# Values estimated by a neural network for real and hypothetical materials

compound; functional; remark; φBn [eV]
I4/mcm Hf2Ge(211) on R3c LiTaO3(11-20); ML-r2SCAN+rVV10 with HSE06 band edges; this method failed a lab check; 0.8
Pm-3m ScPd3(110)/I4_1/a SrWO4(001) interface; ML-r2SCAN+rVV10 with HSE06 band edges; this method failed a lab check; 1.1
R-3 Mo3Te4(11-20)/Pnma BaSi2O5(100) interface; ML-r2SCAN+rVV10 with HSE06 band edges; this method failed a lab check; 4.9
Pm-3m LuPd(100) on Pmn21 Cu2HgSiSe4(010); ML-r2SCAN+rVV10 with HSE06 band edges; this method failed a lab check; 0.2
P6_3/mmc VP(10-10)/P-3m1 SrZn2P2(10-11) interface, fit 3; ML-r2SCAN+rVV10 with HSE06 band edges; this method failed a lab check; 1.1
P-6m2 LiPd(10-11)/Imma MgB7(011) interface; ML-r2SCAN+rVV10 with HSE06 band edges; this method failed a lab check; 1.2
Pm-3m BaNbO3(100) on P42/mnm GeO2(100); ML-r2SCAN+rVV10 with HSE06 band edges; this method failed a lab check; -0.1
I4/mmm Pt2Si(112)/P4mm BaTiO3(100) interface; ML-r2SCAN+rVV10 with HSE06 band edges; this method failed a lab check; 0.4
Pm-3m RuAl(110)/P4/nmm WO3(001) interface; ML-r2SCAN+rVV10 with HSE06 band edges; this method failed a lab check; -0.7
P6/mmm YbSi2(11-20)/Pbam PbZrO3(001) interface; ML-r2SCAN+rVV10 with HSE06 band edges; this method failed a lab check; 0.5
P-62m Pd2Si(10-10) on P42/mnm GeO2(100); ML-r2SCAN+rVV10 with HSE06 band edges; this method failed a lab check; 0.0
P2_1/m Ta2Se3(10-1)/P-3m1 ZrSe2(0001) interface; ML-r2SCAN+rVV10 with HSE06 band edges; this method failed a lab check; 0.2
Cmcm TaB(010)/Fddd Sc2Te3(001) interface; ML-r2SCAN+rVV10 with HSE06 band edges; this method failed a lab check; 0.1
Fm-3m Pt(111) on Pmc21 AlInN2(010) [wurtzite (10-10)]; ML-r2SCAN+rVV10 with HSE06 band edges; this method failed a lab check; 1.1
P-6m2 MoC(10-10)/R3m BaTiO3(11-20) interface; ML-r2SCAN+rVV10 with HSE06 band edges; this method failed a lab check; 0.4
Pnma NiSi(111) on I-42d CuAlTe2(110); ML-r2SCAN+rVV10 with HSE06 band edges; this method failed a lab check; 1.4
Pmmn TaNi3(010) on P-3m1 MgI2(0001); ML-r2SCAN+rVV10 with HSE06 band edges; this method failed a lab check; 0.8
Im-3m Nb(110)/I4/mmm K2ZnO2(001) interface; ML-r2SCAN+rVV10 with HSE06 band edges; this method failed a lab check; 2.8
Pm-3m NdCd(100)/C2/c CaGa4O7(100) interface; ML-r2SCAN+rVV10 with HSE06 band edges; "this method failed a lab check; 4f levels left out"; 0.1
P2_13 CoSi(110)/P4/nmm CaHBr(001) interface; ML-r2SCAN+rVV10 with HSE06 band edges; this method failed a lab check; 2.3
Fm-3m Co2MnGa(110)/F-43m AlAs(110) interface; ML-r2SCAN+rVV10 with HSE06 band edges; this method failed a lab check; 0.6
Im-3m Na(110)/I-42m Ag2BaGeS4(001) interface; ML-r2SCAN+rVV10 with HSE06 band edges; this method failed a lab check; 0.2
R-3m Sb(0001)/Fm-3m GeTe(100) interface; ML-r2SCAN+rVV10 with HSE06 band edges; this method failed a lab check; 0.3
Fm-3m TaC(100)/P6_222 CrSi2(10-10) interface; ML-r2SCAN+rVV10 with HSE06 band edges; this method failed a lab check; 1.1
I4/mcm Mo5Si3(101)/Fd-3m Ge(110) interface; ML-r2SCAN+rVV10 with HSE06 band edges; this method failed a lab check; 0.6
Fm-3m HfN(100) on Fm-3m MgS(100); ML-r2SCAN+rVV10 with HSE06 band edges; this method failed a lab check; 0.3
Fm-3m Co(110)/P2_1/m ScS3(001) interface; ML-r2SCAN+rVV10 with HSE06 band edges; this method failed a lab check; 0.3
Pnma PdSi(111) on P-4m2 AlInP2(001) [zincblende (100)]; ML-r2SCAN+rVV10 with HSE06 band edges; this method failed a lab check; 1.2
P6_3/mmc Ti(10-10)/P4_2/nmc Zn3P2(001) interface; ML-r2SCAN+rVV10 with HSE06 band edges; this method failed a lab check; 0.8
Im-3m Mo(110)/R3m CsGeI3(11-20) interface; ML-r2SCAN+rVV10 with HSE06 band edges; this method failed a lab check; 0.9
P63/mmc Pr(0001) on R-3m CuRhO2(01-12); ML-r2SCAN+rVV10 with HSE06 band edges; "this method failed a lab check; 4f levels left out"; 1.0
P6_3/mmc NbSe2(0001)/F-43m BP(110) interface; ML-r2SCAN+rVV10 with HSE06 band edges; this method failed a lab check; 1.1